Learned estimates of DFT results for real and hypothetical materials

Compound  Theory  Estimated energy gap of CdSe [eV]
junction between CdSe and Zn0.125Cd0.5625Mg0.3125Se on GaAs(001)  ML-HSE06+SOC  1.3